Machine-learning estimates for real and hypothetical materials (not calculations)

We ran ML-r²SCAN on Zr0.72B0.18P0.1 metallic glass (remark: a learned potential made the glass; the modulus is about 15% above a fully relaxed glass's) and found that its E is 106 GPa.
We ran ML-r²SCAN+rVV10 on amorphous Sn47Ta32H14N7 at 2.044 g/cm³ (remark: a learned potential made the glass) and found that its E is 78 GPa.
When amorphous hafnium zirconium yttrium oxynitride (Zr/(Hf+Zr+Y) = 0.17, Y/(Hf+Zr+Y) = 0.05, N/(N+O) = 0.47) is calculated with ML-r²SCAN+rVV10 (remark: a learned potential made the glass), the E is 159 GPa.
We ran ML-r²SCAN+rVV10 on amorphous Sn5Te95 (remark: a learned potential made the glass) and found that its E is 20.2 GPa.
We ran ML-r²SCAN+rVV10 on amorphous La65Ni35 oxynitride with 61% N (remark: a learned potential made the glass) and found that its E is 73 GPa.
We ran ML-r²SCAN+rVV10 on a-Ta0.78Pb0.22O2.17 (remark: a learned potential made the glass) and found that its E is 69 GPa.
We ran ML-r²SCAN+rVV10 on amorphous Al43Mg23Si19Zr15 oxynitride with 15% N (remark: a learned potential made the glass) and found that its E is 135 GPa.
When a-Zr0.91Ba0.09O1.91 is calculated with ML-r²SCAN+rVV10 (remark: a learned potential made the glass), the E is 123 GPa.